ML estimates for known or invented materials.

[ML-r²SCAN+U] Ni₂SiS₄(100) surface [Pnma, no. 62]: ionization potential = 6.1 eV